Surrogate-model predictions

Task: estimate the ML-r2SCAN+rVV10 result for HoTe(100) on a NbSe<sub>2</sub>(0001) substrate.
Answer: work of separation 1.08 J/m2

Task: estimate the ML-r2SCAN+rVV10 result for Ta<sub>2</sub>Ni(211) on a Pd<sub>20</sub>Te<sub>7</sub>(11-20) substrate.
Answer: work of separation 4.28 J/m2

Task: estimate the ML-r2SCAN+rVV10 result for TiW(100) [bcc (100)] on an Y<sub>2</sub>BiO<sub>2</sub>(001) substrate.
Answer: work of separation 2.61 J/m2

Task: estimate the ML-r2SCAN+rVV10 result for MgAu(110) on an Ag(110) substrate.
Answer: work of separation 1.93 J/m2

Task: estimate the ML-r2SCAN+rVV10 result for Mo<sub>2</sub>GaC(0001) on a Pb(100) substrate.
Answer: work of separation 2.68 J/m2

Q: What does ML-r2SCAN+rVV10 give for LiCoO₂ (101̄4) [R3̄m] deposited on Ga₂Se₃ (010) [Cc]?
A: The work of separation is 0.54 J/m2.

Q: What does ML-r2SCAN+rVV10 give for WC(10-10) on a SrPd<sub>2</sub>(111) substrate?
A: The work of separation is 2.79 J/m2.

Q: What does ML-r2SCAN+rVV10 give for the Ca(111)/ZrO<sub>2</sub>(100) (polar orthorhombic hafnia type) interface (remark: this method failed a lab check: a work of adhesion's change between two substrates)?
A: The work of separation is 1.68 J/m2.

Task: estimate the ML-r2SCAN+rVV10 result for R3m MoS2(0001) on R-3 NaBiO3(0001).
Answer: work of separation 0.32 J/m2

Task: estimate the ML-r2SCAN+rVV10 result for W<sub>5</sub>Si<sub>3</sub>(101) on a ScPt<sub>3</sub>(111) substrate.
Answer: work of separation 4.23 J/m2

Q: What does ML-r2SCAN+rVV10 give for TbAs(100) on a TaN(11-20) [P-62m] substrate?
A: The work of separation is 1.35 J/m2.

Task: estimate the ML-r2SCAN+rVV10 result for Sc<sub>3</sub>InN(110) on a FePt(101) substrate.
Answer: work of separation 2.61 J/m2

Task: estimate the ML-r2SCAN+rVV10 result for ThN(110) on an YAlO<sub>3</sub>(100) substrate (remark: this method failed a lab check: work of separation).
Answer: work of separation 2.32 J/m2

Q: What does ML-r2SCAN+rVV10 give for Pm-3m LaPd3(100) on Pa-3 RuSe2(100) (remark: this method failed a lab check: work of separation)?
A: The work of separation is 2.06 J/m2.

Task: estimate the ML-r2SCAN+rVV10 result for HfRu(100) on an AgYTe<sub>2</sub>(001) substrate (remark: this method failed a lab check: work of separation).
Answer: work of separation 2.25 J/m2

Q: What does ML-r2SCAN+rVV10 give for B<sub>13</sub>C<sub>2</sub>(0001) on a SiTe<sub>2</sub>(0001) substrate?
A: The work of separation is 1.67 J/m2.

Task: estimate the ML-r2SCAN+rVV10 result for I-42m Cu2CdSnTe4(001) on Cmce Ba5Sb4(201).
Answer: work of separation 0.96 J/m2

Q: What does ML-r2SCAN+rVV10 give for Pm-3m MgAu(110) on P63/mcm Sc5Ge3(10-10)?
A: The work of separation is 2.46 J/m2.

Task: estimate the ML-r2SCAN+rVV10 result for P-6m2 ZrTe(10-11) on Cmcm CaAg(001).
Answer: work of separation 1.51 J/m2

Q: What does ML-r2SCAN+rVV10 give for TbHg(100) on a Sn<sub>2</sub>S<sub>3</sub>(001) substrate (remark: this method failed a lab check: work of separation)?
A: The work of separation is 4.02 J/m2.

Q: What does ML-r2SCAN+rVV10 give for Cr<sub>2</sub>AlC(10-10) on a ZnSnP<sub>2</sub>(101) substrate (remark: this method failed a lab check: work of separation)?
A: The work of separation is 1.58 J/m2.

Task: estimate the ML-r2SCAN+rVV10 result for RhSi(110) on a CaO<sub>2</sub>(001) substrate (remark: this method failed a lab check: work of separation).
Answer: work of separation 3.41 J/m2

Task: estimate the ML-r2SCAN+rVV10 result for Mg<sub>2</sub>SiO<sub>4</sub>(100) on a Tm<sub>2</sub>O<sub>2</sub>S(01-11) substrate.
Answer: work of separation 1.02 J/m2

Task: estimate the ML-r2SCAN+rVV10 result for Ti<sub>2</sub>InN(0001) on an YPt<sub>2</sub>(111) substrate.
Answer: work of separation 4.91 J/m2